K2SeO4 (P4/mmm), (101) surface / ML-r2SCAN / surface energy 0.27 J m⁻²
C<sub>4</sub>O<sub>6</sub> (11-2) surface (P2<sub>1</sub>/c, monoclinic) / ML-r2SCAN+rVV10 / surface energy 0.20 J m⁻²
LaBiSr (P-62m), (11-20) surface / ML-r2SCAN / surface energy 0.64 J m⁻²
Cd<sub>2</sub>Cs<sub>2</sub>MgTe<sub>4</sub> (011) surface (Pnma, orthorhombic) / ML-r2SCAN+rVV10 / surface energy 0.33 J m⁻²